Surrogate-model predictions

We ran ML-predicted r2SCAN+rVV10 on a film of IrO<sub>2</sub>(110) on KMgF<sub>3</sub>(100) (remark: this method failed a lab check: work of separation) and found that its ideal work of separation (W<sub>sep</sub>) is 1.25 J/m².